Estimates, from a fitted model

# ML-estimated band gap [eV]; ML-estimated rigidity modulus [GPa]; ML-estimated volume per atom [Å³ per atom]; ML-estimated thermal conductivity [W/(m K)]
RbSn$_{0.24}$Ge$_{0.76}$I$_3$, 1.6, 6.6, 42.4, 0.36
SiTe(GaO$_3$)$_2$, 4.4, 43.7, 13.39, 3.0
Bi$_3$Si$_2$S$_8$Br, 1.6, 19.3, 24.2, 0.70
Cs0.06Tl5.94SeI4, 1.9, 7.1, 37.4, 0.28
Sb$_4$Ge$_3$Al$_6$O$_6$, 1.3, 28.5, 19.08, 5.4
Na$_{0.5}$Cu$_{0.5}$In$_5$S$_8$, 1.8, 21.4, 22.8, 1.6
Ca$_3$N$_{1.8}$As$_{0.2}$ [Ia-3], 1.6, 40.9, 19.38, 3.2
TeAsI, 1.3, 13.2, 32.0, 1.3
Ba$_{0.02}$Sr$_{1.98}$Si, 1.2, 17.8, 33.5, 1.0
NiO$_{0.9}$S$_{0.1}$, 2.9, 83, 9.61, 12
Li$_{0.8}$Ag$_{0.2}$In$_2$AsSe$_2$, 1.4, 18.5, 26.1, 1.9
AlP$_4$Se$_8$, 2.0, 10.2, 25.7, 1.4
CaTi$_2$CoO$_6$, 2.0, 86, 10.82, 2.4
LuBP$_2$H$_5$NO$_9$, 6.8, 28.5, 10.12, 1.4
HgS$_{0.85}$Se$_{0.15}$, 1.1, 15.1, 25.0, 0.62
SeS$_2$, 2.2, 7.3, 25.9, 2.2
LaH$_3$Mn$_3$O$_6$ [R3m], 3.4, 36.0, 11.13, 2.1
potassium barium fluoride KBaF3, 10.0, 19.4, 20.4, 2.4
Te$_3$S$_2$ [R32], 1.2, 13.0, 28.9, 1.5
Ga0.98Au0.02CuS2, 2.4, 36.0, 18.78, 4.4
Cs$_2$Zn$_{0.97}$Cd$_{0.03}$Sn$_3$Se$_8$, 2.1, 10.3, 32.8, 0.55
Ni$_{0.95}$Nb$_{0.05}$O, 3.7, 86, 9.31, 15
K$_{0.02}$Rb$_{1.98}$S$_5$, 2.4, 7.0, 28.8, 0.9
Ag$_2$O$_{13}$V$_6$, 1.2, 34.7, 11.84, 2.0
EuZnGeSe$_4$, 2.2, 19.4, 26.3, 1.2
NdCuSeO, 2.7, 36.7, 17.50, 2.2
BiOBr0.42I0.58, 1.8, 21.7, 22.9, 0.9
Ca$_2$MgSb$_2$ [Ibam], 1.1, 24.0, 29.7, 1.5
Ca0.97Fe0.03O, 5.0, 77, 13.84, 12
In2Bi3SbPb4S13, 1.2, 21.7, 24.7, 0.54
CdO2Sr, 3.0, 54, 14.75, 4.1
TiSiS$_4$, 1.6, 20.8, 21.2, 2.3